These calculated values have been blurred a little, so none is exact

According to approximate HSE06, the C_O-Si_Hf complex in monoclinic HfO2 has a defect-pair binding energy for C_O(+3) + Si_Hf(0) → C_O–Si_Hf(+3) of 2.59 eV.
At the approximate HSE06 level, the Al_Si-Al_Si complex in 3C-SiC (space group F-43m) (remark: Al_Si(0) may not be converged) shows a binding energy (positive if they attract) (Al_Si(-1) + Al_Si(0) → Al_Si–Al_Si(-1)) of 0.56 eV.
According to approximate HSE06, Al substituting for Hf next to a Ti atom occupying a Hf site in HfZrO4 (space group Pc) (an ordered alloy) (remark: Al_Hf–Ti_Hf can rearrange into a lower defect) has a E(-1/-2) − E_VBM of 4.3 eV.
At the approximate r2SCAN level, B_int carrying total charge +3 in GaN (space group P63mc) (wurtzite) shows a migration barrier (within the (0 0 1) plane) of 1.12 eV.
At the approximate HSE06 level, Sn(i)(+2) in Si (space group Fd-3m) (diamond-cubic) shows a migration barrier (in all three dimensions) of 1.86 eV.
According to approximate HSE06, the Zn_Al substitutional defect and Mg substituting for Al on neighbouring sites in α-Al2O3 has an association energy for Mg_Al(-1) + Zn_Al(-1) → Mg_Al–Zn_Al(-2) of -0.35 eV.